Q: What does ML-HSE06 give for chlorine on the oxygen site (ClO) in Pr<sub>2</sub>O<sub>2</sub>(CN<sub>2</sub>) [P-3m1] (remark: further charges may be stable; 4f levels left out)?
A: The (+/0) CTL above the VBM is 4.21 eV.

Task: estimate the ML-r2SCAN result for a (10-11) slab of FeB<sub>2</sub> [P6/mmm].
Answer: surface energy σ 1.64 J/m^2

Task: estimate the ML-r2SCAN result for Be<sub>3</sub>Ga<sub>3</sub>N<sub>5</sub> [P1].
Answer: high-frequency dielectric constant ε<sub>∞</sub> (r2SCAN) 5.02

Task: estimate the ML-r2SCAN result for a (111) slab of Zn<sub>3</sub>TeO<sub>6</sub> [Ia-3].
Answer: surface energy σ 0.94 J/m^2

Q: What does ML-r2SCAN give for Sc<sub>5</sub>InMn<sub>4</sub> [P4/mmm]?
A: The ω<sub>p</sub> is 3.54 eV.

Q: What does ML-r2SCAN give for ScMnNiGe<sub>2</sub> [I-4m2]?
A: The G-modulus is 50 GPa.

Task: estimate the ML-HSE06 + SOC result for the In<sub>0.125</sub>Al<sub>0.8125</sub>Ga<sub>0.0625</sub>As<sub>0.0625</sub>P<sub>0.9375</sub>/indium phosphide interface, (110) orientation, at the in-plane lattice constant of InP (remark: this method failed a lab check).
Answer: valence-band offset (In<sub>0.125</sub>Al<sub>0.8125</sub>Ga<sub>0.0625</sub>As<sub>0.0625</sub>P<sub>0.9375</sub> minus InP) -0.07 eV

Q: What does ML-r2SCAN+rVV10 with HSE06 band edges give for Li on Zn's site in Hg3ZnTe4 [P21212] (in the growth that favours it most) (remark: further charges may be stable)?
A: The defect formation energy E^f for a mid-gap Fermi level is 0.20 eV.

Q: What does ML-r2SCAN give for TiRuTc [Cmmm]?
A: The enthalpy of formation is -0.57 eV per atom.

Q: What does ML-r2SCAN+rVV10 give for Na<sub>2</sub>Al(OH)<sub>6</sub>·2H<sub>2</sub>O [P2<sub>1</sub>/c] (at 300 kelvin)?
A: The lattice contribution to thermal conductivity in the isotopically pure limit is 2.39 W m-1 K-1.

Q: What does ML-r2SCAN with HSE06 band edges give for hydrogen in an interstitial position (H<sub>i</sub>) in Y<sub>6</sub>WO<sub>12</sub> [R-3] (under the most favorable growth conditions for the defect) (remark: further charges may be stable)?
A: The defect formation energy E^f for a mid-gap Fermi level is 0.33 eV.

Task: estimate the ML-r2SCAN+rVV10 with HSE06 band edges result for BaCu<sub>4</sub>S<sub>3</sub>(011) with a tetragonal lead titanate (100) overlayer.
Answer: valence-band offset (PbTiO<sub>3</sub> minus BaCu<sub>4</sub>S<sub>3</sub>) -1.83 eV